Neural-network predictions for possibly hypothetical materials (not calculations)

- monoclinic Sr3Sc2Er4 intermetallic in C2/m, monoclinic: ML-r2SCAN+rVV10 imaginary part of the dielectric function at 633 nm 13.8